These calculated values have been blurred a little, so none is exact

With approximate r2SCAN, we obtain for Niᵢ migration in GaAs (neutral charge state) a three-dimensional migration energy of 0.25 eV.

With approximate HSE06, we obtain for a Na(Mg)-Na(Mg) pair in MgO a pair binding energy (positive if bound) for (Na(Mg)–Na(Mg))′′ formed from Na(Mg)′ + Na(Mg)′ of -0.45 eV.

With approximate HSE06, we obtain for a C(O)-S(O) pair in monoclinic HfO₂ (remark: C_O–S_O(+4) may not be converged; a level of C_O–S_O may be missing) a pair binding energy (positive if bound) for (C(O)–S(O))•••• formed from C(O)•••• + S(O)× of 1.62 eV.

Calculations on Si on B's site next to a vacancy of B in BN (F-43m) with approximate HSE06 yield a pair binding energy (positive if bound) for (Si(B)–V(B))• formed from Si(B)• + V(B)× of 0.38 eV.